Note: every value here is a machine-learned estimate of the named method's result; none was calculated or measured. Some random noise has been added.

Note that the surrogate r2SCAN dopant segregation energy for W at an interstitial site at the interface of Si(110) with an overlayer of EuSi2 (ThSi2 type) (remark: an idealized interface) is -2.73 eV.
Density functional theory with surrogate r2SCAN puts the interfacial segregation energy for the Mo interstitial placed at the Y-on-Ge(001) interface (remark: an idealized interface) at -3.0 eV.
Note that the surrogate HSE06 association energy (energy released on pairing, with all species neutral) for interstitial Au next to a single Au atom replacing Zr in ZrO2 is about 1.53 eV.
Surrogate r2SCAN segregation energy (negative when the best interface site is more stable than a site inside the semiconductor) for the Co_i defect at the interface between ZrH and Si(110) (remark: an idealized interface): -2.45 eV.
With the surrogate HSE06 functional, the total vacancy-dopant binding energy for a cluster of two Sn and one Ga substituted next to a vacancy in Ge (remark: all defects neutral) works out to 2.0 eV.
Our surrogate HSE06 estimate of the complex binding energy (sum of the two neutral formation energies minus that of the neutral pair) for Si substituting for O and substitutional Sb on the Sn site side by side in litharge-type SnO is 0.43 eV.
The surrogate HSE06 prediction for the interstitial binding energy (relative to the existing neutral cluster and a distant neutral interstitial, positive if bound) of the defect in silicon made by adding an extra W atom between lattice sites to the dopant-decorated vacancy N2V is 2.1 eV.
For a single N atom replacing O in the first coordination shell of Zn substituting for Ce in fluorite CeO2 (remark: all defects neutral), we find the surrogate HSE06 binding energy to be about 0.7 eV.
For a dopant-vacancy complex of composition GaMgV in germanium, the total binding energy (fully separated minus clustered, neutral charge states throughout) expected from surrogate HSE06 is 2.2 eV.
Estimated work of adhesion (energy per area to part the interface into relaxed surfaces, leaving the impurity where the energy is lower) for an overlayer of Mo(110) on Sr-ended SrHfO3(101) (orthorhombic perovskite structure) with B at a coverage of 0.89 ML at the buried interface (remark: not checked against measurements) (surrogate r2SCAN): about 1.76 J/m2.
Applied to the Se-on-Si substitution placed at the Hf2Cu (relaxed from COD 1524980)-on-Si(001) interface (remark: an idealized interface), surrogate r2SCAN gives the interfacial segregation energy as about -2.91 eV.
